Rough figures, taken from calculations and perturbed at random

approximate HSE06 gives a defect pair of substitutional B and substitutional B in diamond-cubic Ge [No. 227] an Eb (positive if bound) for B_Ge′ + B_Ge′ -> (B_Ge-B_Ge)′′ of -0.48 eV.
approximate HSE06 predicts that F on O's site next to F on O's site in monoclinic ZrO2 [P21/c] has an Eb (positive if bound) for F_O^{•} + F_O^{•} -> (F_O-F_O)^{••} of -0.29 eV.
approximate HSE06 predicts that a defect pair of the O self-interstitial and substitutional In on the Ga site in monoclinic Ga2O3 (remark: the host may rearrange around In_Ga–O_i(+2)) has an Eb (positive if bound) for Fermi level at the host's own trapped hole's level of 0.11 eV.
approximate HSE06 predicts that a defect pair of a Si antisite on the N site and substitutional B on the Si site in β-Si3N4 (remark: B_Si–Si_N can rearrange into a lower defect) has an Eb (positive if bound) for B_Si^{×} + Si_N^{•} -> (B_Si-Si_N)^{•} of 3.08 eV.
approximate HSE06 gives a defect pair of substitutional C on the O site and substitutional B on the Si site in alpha-quartz SiO2 an Eb (positive if bound) for B_Si^{×} + C_O^{×} -> (B_Si-C_O)^{×} of 3.52 eV.
approximate HSE06 gives a defect pair of substitutional C on the O site and substitutional C on the Al site in corundum (Al2O3) (remark: a level of C_Al–C_O may be missing) an Eb (positive if bound) for neutral defects of 5.11 eV.
approximate HSE06 gives a vacancy of Hf next to interstitial H in HfSiO4 [I41/amd] an Eb (positive if bound) for neutral defects of 5.75 eV.
approximate HSE06 predicts that a defect pair of substitutional C on the P site and substitutional C on the P site in zinc-blende InP [No. 216] (remark: the host may rearrange around C_P–C_P(0)) has an Eb (positive if bound) for neutral defects of 1.05 eV.
approximate HSE06 gives Cu on Zn's site next to In on Zn's site in wurtzite ZnO [P63mc] an Eb (positive if bound) for neutral defects of 0.06 eV.
approximate HSE06 gives a defect pair of substitutional Sc on the Mg site and substitutional B on the Mg site in cubic MgO [No. 225] an Eb (positive if bound) for B_Mg^{×} + Sc_Mg^{•} -> (B_Mg-Sc_Mg)^{•} of 0.59 eV.
approximate HSE06 predicts that a defect pair of substitutional Na on the Zn site and substitutional Ag on the Zn site in zinc-blende ZnS [No. 216] has an Eb (positive if bound) for neutral defects of 1.5 eV.
approximate HSE06 gives a defect pair of substitutional B on the C site and substitutional Al on the Si site in 3C-SiC [No. 216] (remark: Al_Si(0) may not be converged) an Eb (positive if bound) for Al_Si^{×} + B_C^{×} -> (Al_Si-B_C)^{×} of 1.45 eV.
approximate HSE06 gives a defect pair of a vacancy on the Si sublattice and substitutional F on the O site in zircon-type ZrSiO4 (remark: F_O–v_Si can rearrange into a lower defect; the host may rearrange around v_Si(-1); v_Si can rearrange into a lower defect) an Eb (positive if bound) for F_O^{•} + V_Si′ -> (F_O-V_Si)^{×} of 2.5 eV.
approximate HSE06 gives a defect pair of a vacancy on the N sublattice and substitutional F on the O site in orthorhombic Si2N2O [No. 36] (remark: F_O–v_N can rearrange into a lower defect; v_N(0) can rearrange into a lower defect; v_N can rearrange into a lower defect) an Eb (positive if bound) for F_O′ + V_N^{×} -> (F_O-V_N)′ of 1.21 eV.
approximate HSE06 predicts that a defect pair of substitutional Si on the Ga site and substitutional Hf on the In site in monoclinic InGaZnO4 [No. 10] (an ordered alloy) has an Eb (positive if bound) for EF = Ev + Eg/2 of -0.07 eV.
approximate HSE06 predicts that a defect pair of substitutional Li on the Al site and substitutional Ge on the Al site in w-AlN has an Eb (positive if bound) for neutral defects of 5.39 eV.